A fitted model's guesses for known or invented materials.

## interface between RhSn and AlGaSb₂(110)
ML-r2SCAN with HSE06 band edges results
remark: this method failed a lab check
electron injection barrier: 0.44 eV

## interface between TiRu and Ge(001)
ML-r2SCAN with HSE06 band edges results
remark: this method failed a lab check
electron injection barrier: 0.49 eV

## interface between RuGa and BAs(001)
ML-r2SCAN with HSE06 band edges results
remark: this method failed a lab check
electron injection barrier: 1.49 eV

## Hf2Pd on GaN(000-1)
ML-r2SCAN with HSE06 band edges results
remark: this method failed a lab check
electron injection barrier: 0.59 eV

## interface between MoB and GaN(10-10)
ML-r2SCAN with HSE06 band edges results
remark: this method failed a lab check
electron injection barrier: 0.93 eV

## WC on H-terminated diamond(111)
ML-r2SCAN with HSE06 band edges results
remark: this method failed a lab check
electron injection barrier: 4.77 eV

## interface between AuCu₃ and Si(110)
ML-r2SCAN with HSE06 band edges results
remark: this method failed a lab check
electron injection barrier: 0.60 eV

## TiRu on diamond(001)
ML-r2SCAN with HSE06 band edges results
remark: this method failed a lab check
electron injection barrier: 4.16 eV

## TiCu2Al on AlN(000-1)
ML-r2SCAN with HSE06 band edges results
remark: this method failed a lab check
electron injection barrier: 2.32 eV

## Ti2N on 3C-SiC(110)
ML-r2SCAN with HSE06 band edges results
remark: this method failed a lab check
electron injection barrier: 0.49 eV

## interface between CaAu₅ and GaSb(001)
ML-r2SCAN with HSE06 band edges results
remark: this method failed a lab check
electron injection barrier: 0.22 eV

## interface between Pd₂Ge and AlN(10-10)
ML-r2SCAN with HSE06 band edges results
remark: this method failed a lab check
electron injection barrier: 3.04 eV

## interface between ScGe and BAs(001)
ML-r2SCAN with HSE06 band edges results
remark: this method failed a lab check
electron injection barrier: 1.01 eV

## interface between PdH and c-BN(001)
ML-r2SCAN with HSE06 band edges results
remark: this method failed a lab check
electron injection barrier: 3.24 eV

## interface between Nb₄N₅ and β-Ga₂O₃(001)
ML-r2SCAN with HSE06 band edges results
remark: this method failed a lab check
electron injection barrier: 0.24 eV

## interface between RhGa and InGaAs₂(110)
ML-r2SCAN with HSE06 band edges results
remark: this method failed a lab check
electron injection barrier: -0.06 eV